Estimates, from a fitted model

# ML-estimated band-gap energy [electron volts]; ML-estimated fusion temperature [K]; ML-estimated rigidity modulus [GPa]; ML-estimated heat conductivity [W m⁻¹ K⁻¹]
Ca2Al4Zn15Te3Se20 = 2.55 1500 23.6 1.3
Hg(ScO2)2 (Fd-3m) = 3.43 1900 52 4.3
NaGe2H3O6 = 5.16 810 22.6 2.2
MnNa2GeTe4 = 1.09 910 9.1 0.78
Sm0.6Gd0.4LuO3 (Pnma) = 5.43 2500 81 1.9
NiV0.6Ta0.4O2N = 1.53 1600 67 4.2
KZn4P2.9S0.1 = 1.48 1300 26.3 2.1
Sr4CoPO8 = 2.36 1700 45.0 1.6